Values estimated by a neural network for real and hypothetical materials.

Crystal, Symmetry, System, Method, Remark, Result
Y2Bi2As2S3, P-3m1, -, ML-r2SCAN+D4, -, shear modulus 22 GPa
junction between AlxGa1−xN (x = 0.3125) and InxAl1−xN (x = 0.375) (substrate: GaN(10−10)), -, -, ML-HSE06 with spin–orbit coupling, this method failed a lab check, electron barrier from the first layer into the second -0.7 eV
amorphous Mg46Si29Sr25 oxynitride with 20% N, -, -, ML-HSE06, a learned potential made the glass, predicted gap with tail states 3.7 eV
body-centered cubic niobium metal, -, dilute-limit P incorporation, ML-r²SCAN, -, heat of solution from its element -1.4 eV
ZrNb4Sn, F-43m, -, "ML-r2SCAN, quasi-harmonic to first order", -, mean linear thermal expansion at 300 K by r2SCAN 7 10⁻⁶/K
(0 0 1) CaPdSe2O7 surface, Imma, from the bulk band edges, ML-r²SCAN, -, ionization potential 5.7 eV
junction between Zn0.75Mg0.25Se0.25Te0.75 and In0.1875Al0.8125As0.1875Sb0.8125 (substrate: InP(001)), -, -, ML-HSE06 with spin–orbit coupling, this method failed a lab check, hole barrier from the first layer into the second -0.8 eV
film of Tl (0001) on LiTaO3 (11−20) (lithium niobate structure), -, -, ML-r2SCAN+rVV10 with HSE06 band edges, -, electron barrier 0.9 eV
Mg4InNbO8, Cmmm, -, ML-r²SCAN, -, bulk modulus 146 GPa
Ga4N3P, P-43m, Zn on N's site, ML-HSE06, further charges may be stable, transition level above valence band (+1/0) 1.8 eV
CsGaC9Te2, C2/m, (20-1) surface, ML-r²SCAN, -, work function 3.7 eV
YAgS2, P3m1, "neutral silver vacancy (V(Ag)), under silver-rich conditions", ML-r²SCAN, -, defect formation energy 1.0 eV
NbC (100)–monolayer α-In2Se3 (octahedral In down) interface, -, -, ML-r2SCAN+rVV10, -, unrelaxed work of separation 0.9 J/m²
film of Au (001) on WO2 (111) (tugarinovite structure), -, -, ML-r2SCAN+rVV10, this method failed a lab check, work of separation 1.4 J/m²
6H-SiC (000-1)/NiGa interface, -, -, ML-r2SCAN with HSE06 band edges, this method failed a lab check, electron barrier 1.4 eV
fcc Al (100) with a cubic BeS (110) overlayer, -, -, ML-r2SCAN+rVV10, this method failed a lab check, work of separation 0.5 J/m²
Zr2Cu on diamond(001), -, -, ML-r2SCAN with HSE06 band edges, this method failed a lab check, electron barrier 4.1 eV
"a-La2O3-HfO2-Ta2O5-Nb2O5 (24 mol% La2O3, 19.2 mol% Ta2O5 and 16.8 mol% Nb2O5, balance HfO2)", -, -, ML-r2SCAN+rVV10, a learned potential made the glass, Young's modulus 94 GPa
a-S21Sb17Te62, -, -, ML-r2SCAN+rVV10, a learned potential made the glass, density 5.3 g/cm³
Cr3AuC, Cmcm, -, ML-r²SCAN, -, mean linear thermal expansion at 300 K 11 ppm/K
(0001) Sr3Se2Te surface, P-3m1, from the bulk band edges, ML-HSE06, -, ionization potential 5.6 eV
MgAu5Ba6, Immm, -, ML-r²SCAN, -, predicted band gap 0.0 eV
CrMoTeO2S, P3m1, -, ML-r2SCAN+rVV10, -, predicted band gap 0.0 eV
AlGaN2 (10-10)/Ti2In5 interface, -, -, ML-r²SCAN, -, interface energy 0.9 J/m²
BaHgICl, P4/nmm, -, "ML-HSE06 with spin-orbit coupling where it matters, averaged at 300 K", -, mean hole mass in HSE06 0.6 mₑ
AgCu3O2, R-3m, -, ML-r²SCAN, -, predicted band gap 0.8 eV
La3MgInS7, P6_3, -, ML-r2SCAN and HSE06, -, electronic permittivity 6.0
(1 1 1) SrCo4Sn2 surface, I4/mcm, -, ML-RPBE, -, adsorption energy of H by RPBE -0.6 eV
LaIr2Zn2, I4/mmm, -, ML-r²SCAN, -, shear modulus 30 GPa
HfNi on amorphous HfO2, -, -, ML-r²SCAN, a learned potential made the glass; this method failed a lab check, effective work function 3.6 eV
(0 1 2) Cs2AgCl3 surface, Pnma, from the bulk band edges, ML-HSE06, -, ionization potential 6.0 eV
amorphous B53Si25Co22 oxide, -, -, ML-r²SCAN, a learned potential made the glass, static dielectric constant 4.7